# Approximate values from a learned model for known or invented materials (not first-principles results)

| Formula | Functional | Remark | Electron barrier [eV] |
|---|---|---|---|
| P-3m1 ZrTe2(0001) on C2/c ZnSiO3(110), fit 2 | ML-r2SCAN+rVV10 with HSE06 band edges | this method failed a lab check | 1.63 |
| cubic titanium nitride (100) on top of rhombohedral tellurium trioxide (0001) | ML-r2SCAN+rVV10 with HSE06 band edges | this method failed a lab check | -0.11 |
| orthorhombic chromium tetraboride (001) on top of cubic indium phosphide (110) | ML-r2SCAN+rVV10 with HSE06 band edges | this method failed a lab check | 0.26 |
| Cmcm NbB(010) on R-3m LaCuO2(01-12) | ML-r2SCAN+rVV10 with HSE06 band edges | this method failed a lab check | 1.09 |
| orthorhombic Pd2B (110) on top of monoclinic arsenic trisulfide (010) | ML-r2SCAN+rVV10 with HSE06 band edges | this method failed a lab check | 1.21 |
| cubic platinum (111) on top of tetragonal CaGeN2 (110) | ML-r2SCAN+rVV10 with HSE06 band edges | this method failed a lab check | 2.55 |
| cubic zirconium nitride (100) on top of orthorhombic antimony trisulfide (100) | ML-r2SCAN+rVV10 with HSE06 band edges | this method failed a lab check | 0.29 |
| cubic tantalum carbide (100) on top of cubic carbon (110) | ML-r2SCAN+rVV10 with HSE06 band edges | this method failed a lab check | 4.32 |
| orthorhombic iridium monosilicide (011) on top of trigonal hafnium disulfide (0001) | ML-r2SCAN+rVV10 with HSE06 band edges | this method failed a lab check | 0.25 |
| I4/mmm Mn3Ga(112) on I4/mmm Sm2O2Te(101), fit 3 | ML-r2SCAN+rVV10 with HSE06 band edges | this method failed a lab check; 4f levels left out | 1.15 |
| Cmcm ZrSi(010) on F-43m CdSe(100) | ML-r2SCAN+rVV10 with HSE06 band edges | this method failed a lab check | 0.25 |
| rhombohedral antimony (0001) on top of tetragonal CdZnTe2 (100) [zincblende (110)] | ML-r2SCAN+rVV10 with HSE06 band edges | this method failed a lab check | 0.75 |
| Pm-3m Pd3Sn(110) on F-43m ZnTe(110) | ML-r2SCAN+rVV10 with HSE06 band edges | this method failed a lab check | 1.32 |
| cubic Ti3InN (111) on top of rhombohedral aluminum fluoride (01-12) | ML-r2SCAN+rVV10 with HSE06 band edges | this method failed a lab check | 3.04 |
| hexagonal dihafnium sulfide (10-10) on top of orthorhombic BaCu2Se2 (101) | ML-r2SCAN+rVV10 with HSE06 band edges | this method failed a lab check | 0.73 |
| cubic holmium arsenide (100) on top of monoclinic HgCdO2 (010) | ML-r2SCAN+rVV10 with HSE06 band edges | this method failed a lab check; 4f levels left out | -0.08 |